Task: estimate the ML-r²SCAN+rVV10 with HSE06 band edges result for P6/mmm LaGa2(10-12) deposited on I-42d CuBS2(110) (remark: this method failed a lab check).
Answer: electron barrier 1.09 eV

Task: estimate the ML-r²SCAN result for the (107) surface of Mn2Pd3 [I4/mmm].
Answer: work function 4.51 eV

Q: What does ML-DD-r²SCANH with spin-orbit coupling give for Rb2NbCd2Sn2SbO12 [C2/c]?
A: The estimated band gap is 4.90 eV.

Q: What does ML-HSE06 give for CaAg2SnTe4 [C2/m]?
A: The estimated band gap is 0.00 eV.